Neither calculated nor measured, every value below is a machine-learned model's estimate of what the named method would find. Some random noise has been added.

System: an overlayer of Bi(0001) on MnP-type NiSi(111) with an amount of P equivalent to 0.86 ML at the buried interface (remark: this method has passed no lab check, and failed one on pairs that react); functional: surrogate r2SCAN+rVV10; work of separation: about 0.8 J/m².
According to surrogate r2SCAN+rVV10, the impurity-modified work of separation for Ag(111) on PdCoO2(01-12) (delafossite structure) with Mn impurities at 7.0e14 cm⁻² trapped beneath the film (remark: this method has passed no lab check, and failed one on pairs that react) equals 2.2 J/m².
Note that the surrogate r2SCAN relaxed work of separation (cost per unit area of detaching the film, with the impurity on the more favourable face) for B-type pentoxide-type Nb2O5(111) covered first with an amount of C equivalent to 1/4 ML and then with Au(111) (remark: not checked against measurements) is about 0.1 J/m².
Going by surrogate HSE06, the neutral-pair binding energy for a complex of an interstitial Na atom and the Pt_i defect at nearest-neighbour separation in CdTe (F-43m) should be 1.3 eV.
The short answer is that the surrogate r2SCAN interface segregation energy (lowest-energy interface site minus semiconductor bulk site) for a substitutional Zn atom at the LaSi2 (ThSi2 type)/SiGe(110) interface (remark: an idealized interface) is -1.2 eV.
For a defect pair in monolayer MoTe2 with one Mn atom adsorbed on the sheet next to a single O adatom, we find the surrogate HSE06 defect-pair binding energy (all species neutral, positive for attraction) to be 0.8 eV.
In surrogate r2SCAN, the relaxed work of separation (impurity left on the energetically preferred surface) associated with the Co(0001)/ZrSiO4(100) (zircon structure) interface with B at an areal density of 12.6 nm^-2 (remark: not checked against measurements) is 1.3 J/m².
Density functional theory with surrogate HSE06 puts the neutral-pair binding energy for one La atom in place of a host Ge atom paired with a single Si vacancy at nearest-neighbour distance in SiGe (F-43m) at 3.3 eV.
Surrogate HSE06 | a complex of an adsorbed F atom and an added O atom on top of the layer at nearest-neighbour separation in monolayer MoSe2 (remark: all defects neutral) | defect-defect binding energy | 0.4 eV
With surrogate HSE06, the pair stabilization energy (energy saved by combining two neutral defects into a neutral complex) for the Fe-on-Ge substitution immediately neighbouring a single Zr interstitial in SiGe, ordered as zinc blende (the real alloy is random) is about 2.4 eV.
If surrogate HSE06 is used for the AlTe2V cluster in silicon, the resulting cluster binding energy (isolated neutral vacancy and dopants minus the neutral cluster) is about 7.3 eV.
The predicted relaxed work of separation (impurity left on the energetically preferred surface) for Re(0001) bonded to La2SiO5(-101) (X1 oxyorthosilicate structure) with 4.1e14 Mg atoms per square centimetre in between (remark: this method failed a lab check: a work of adhesion's change between two substrates), using surrogate r2SCAN+rVV10, is 1.1 J/m².
Within the surrogate r2SCAN approximation, the segregation energy (energy change on moving the dopant from inside the semiconductor to its most stable interface site) for a single Zn interstitial at the NiSi2 (fluorite type)/Ge(111) interface (remark: an idealized interface) takes the value -1.32 eV.
Surrogate HSE06 predicts the pair binding strength (energy by which the neutral pair lies below its separate neutral constituents) for SiGe, ordered as zinc blende (the real alloy is random) with Ba substituting for Si sitting right next to Zn occupying one Si site to be 0.74 eV.
For an interstitial W atom at an interface site in the CoSi2/Ge(111) stack (remark: an idealized interface), the surrogate r2SCAN best-site segregation energy (interface minus semiconductor interior) is -4.2 eV.
The table lists the surrogate r2SCAN relaxed separation work for In(101) on Hf-ended aluminium diboride-type HfB2(0001) with 9.2 C atoms per square nanometre trapped beneath the film (remark: not checked against measurements) as 1.8 J/m².
If you need the binding energy (separated minus paired, all defects neutral) for a single N vacancy with one Zr atom in an interstitial position as its nearest neighbour in BN (F-43m), surrogate HSE06 gives 7.2 eV.
Checked the surrogate HSE06 defect-pair binding energy for the nearest-neighbour configuration of Au at a site normally held by Ge and one C atom in an interstitial position in germanium (remark: all defects neutral) and got 1.37 eV.
